formula  symmetry  case  theory  remark  result
MgCN2 (01-12) [R-3m] with a Na (110) [Im-3m] overlayer  -  -  ML-r2SCAN+rVV10  this method failed a lab check  work of separation 0.28 J/m²
a-Zr18Te31Se51  -  -  ML-r2SCAN+rVV10  a learned potential made the glass  formation energy -0.49 eV/atom
Pr3MgFe2  P4/mmm  -  ML-r2SCAN meta-GGA  4f levels left out  predicted band gap 0.00 eV
FrAc2AsTe2  I4mm, No. 107  -  ML-r2SCAN+D4  -  energy of formation -1.69 eV per atom
Cu2CaSiO5  C2/m, No. 12  -  ML-r2SCAN+U  -  mean electron mass 11.9 electron masses
ZrO2 (zirconium oxide)  P2_1/c, No. 14  Si-for-Zr substitution (SiZr)  ML-HSE06 hybrid DFT  further charges may be stable  transition level above valence band (+1/0) 0.84 eV
Ba4SiTeSe  Cc, No. 9  -  ML-r2SCAN+rVV10  -  shear modulus 15.6 GPa
Sr3In2Bi5  Pnma  -  ML-r2SCAN+rVV10  -  bulk modulus 36.0 GPa
Hf2PtSb3  P-4m2, No. 115  (100) facet  ML-r2SCAN meta-GGA  -  work function 4.47 eV
Ni2BeB3  Cmcm, No. 63  beryllium–nickel anti-site defect pair, charge: 0  ML-r2SCAN meta-GGA  -  energy to exchange two nearby atoms 0.85 eV
MnGa (101) [P4/mmm]/ZnSe (110) [F-43m]  -  -  ML-r2SCAN+rVV10 with HSE06 band edges  this method failed a lab check  electron barrier 0.61 eV
BaTmCuS3  P3, No. 143  (10-12) facet, from the bulk band edges  ML-r2SCAN meta-GGA  4f levels left out  ionization potential 4.16 eV